Learned estimates of DFT results for materials that may not exist.

Calculations on the cubic zinc selenide (110)/cubic sodium sulfide (110) heterointerface, coincidence cell 3 with ML-r2SCAN+rVV10 with HSE06 band edges yield a valence offset (film less substrate) of 1.18 eV.

Calculations on the (110) surface of TiZrO4 in I41md (from the bulk band edges) with ML-DFT-HSE06 yield an ionization energy of 8.31 eV.

Calculations on BaGaTaO<sub>5</sub> in C2/c, #15 with ML-DFT-HSE06 yield an electronic permittivity of 3.77.

Calculations on a fcc platinum(100)/half-Heusler VFeSb(110) stack with ML-r2SCAN+rVV10 (remark: this method failed a lab check) yield a work of separation of 4.57 J/m².

With ML-PBE0, we obtain for Ca4Zr2As6O17 in P-1 an estimated band gap of 5.36 eV.

Calculations on the (40-1) face of Cr<sub>3</sub>AsS<sub>2</sub> in C2/m, #12 with ML-DFT-r2SCAN yield a work function of 4.51 eV.

Calculations on a CuAl/4H-SiC(0001) stack with ML-r2SCAN with HSE06 band edges (remark: this method failed a lab check) yield an electron barrier of 1.44 eV.

Calculations on Hf3TiSbPt3Se3 in Cm with ML-DFT-r2SCAN yield an estimated band gap of 0.00 eV.

Calculations on a SbOs electrode on alumina with ML-DFT-r2SCAN (remark: a learned potential made the glass; this method failed a lab check) yield an effective work function of 4.57 eV.

With ML-DFT-r2SCAN, we obtain for the (011) face of CaMnGa<sub>4</sub>O<sub>8</sub> in Imm2, #44 a surface energy of 1.11 J/m2.

With ML-HSE06 + spin-orbit coupling, we obtain for In0.3125Ga0.6875P/In0.6875Ga0.3125As0.4375Sb0.5625 on Zn0.875Cd0.125Se(001) (remark: this method failed a lab check) a hole barrier from the first layer into the second of -1.24 eV.

With ML-DFT-r2SCAN, we obtain for SrPd in Pnma a shear modulus of 19.6 GPa.

With ML-r2SCAN+rVV10, we obtain for an orthorhombic platinum silicide (100)/CsCl-type HoHg(100) stack, coincidence cell 3 (remark: this method failed a lab check) a work of separation of 3.91 J/m².

With ML-r2SCAN+rVV10, we obtain for a monoclinic Ta<sub>2</sub>Te<sub>3</sub>(20-1)/fcc platinum(100) stack (remark: this method failed a lab check) a work of separation of 1.68 J/m².

Calculations on Ti<sub>5</sub>Co<sub>4</sub>Pd in P4/mmm, #123 with ML-DFT-r2SCAN yield a bulk modulus of 160 GPa.

With ML-r2SCAN+rVV10, we obtain for the (11-20) face of HfCoF<sub>6</sub> in R-3m, #166 an ionization energy of 6.66 eV.

Calculations on the (111) face of Ti<sub>2</sub>GaCo<sub>9</sub>Au<sub>5</sub> in P4mm, #99 with ML-DFT-r2SCAN yield a surface energy of 1.67 J/m2.

With ML-DFT-r2SCAN, we obtain for KBaB5O9 in P63cm (remark: without LO-TO splitting) a top optical phonon of 1543 cm-1.

With ML-HSE06 + spin-orbit coupling, we obtain for ZnSe0.25Te0.75/MgS0.1875Se0.8125 on GaAs(001) (remark: this method failed a lab check) an electron barrier from the first layer into the second of -0.14 eV.

With ML-r2SCAN with HSE06 band edges, we obtain for a Smᵢ center in Al1 Mn1 S7 Sm3 in P6₃ (in the growth that favours it most) (remark: further charges may be stable) a formation energy with Fermi level in mid gap of 3.21 eV.

With ML-r2SCAN+rVV10 with HSE06 band edges, we obtain for v<sub>In</sub> in In<sub>3</sub>AlP<sub>4</sub> in P-43m, #215 (under the most favorable growth conditions for the defect) (remark: further charges may be stable) a formation energy with Fermi level in mid gap of 3.22 eV.

With ML-DFT-r2SCAN, we obtain for KOsONCl5 in P21/m an electronic permittivity by r2SCAN of 3.67.

With ML-r2SCAN+rVV10, we obtain for the (110) face of Ac<sub>3</sub>SnN in Pm-3m, #221 a work function of 2.58 eV.

Calculations on C14H4N4O2S2 in P21/c with ML-r2SCAN+rVV10 yield a hole mass of 3.7 m_e.

Calculations on Ba<sub>4</sub>SrF<sub>10</sub> in I4/m, #87 with ML-DFT-HSE06 yield an estimated band gap of 8.72 eV.

With ML-DFT-r2SCAN, we obtain for SrCdB<sub>2</sub>O<sub>5</sub> in C2/c, #15 a shear modulus of 33.8 GPa.

With ML-DFT-r2SCAN, we obtain for Y<sub>2</sub>MgPt<sub>3</sub>Ge<sub>4</sub> in P-4m2, #115 a bulk modulus of 124 GPa.

With ML-DFT-r2SCAN, we obtain for Al and Zr on each other's sites in Zr12Al7C5 in P63/mmc (charge: 0) an energy to exchange two nearby atoms of 2.32 eV.

With ML-DFT-HSE06, we obtain for Rb6NbI12 in R-3 an estimated band gap of 0.16 eV.

With ML-r2SCAN+rVV10 on a learned potential's paths, we obtain for Ni diffusion via vacancies in Ni<sub>4</sub>Ga<sub>3</sub>Sb in Im-3m, #229 (path: the easiest) a migration barrier of 0.87 eV.

Calculations on vanadium(110) on top of B-type pentoxide-structured tantalum pentoxide (100) with ML-r2SCAN+rVV10 with HSE06 band edges yield an electron barrier of 0.82 eV.

Calculations on Ca3Cu5O8 in P1 with ML-r2SCAN+U yield an estimated band gap of 1.10 eV.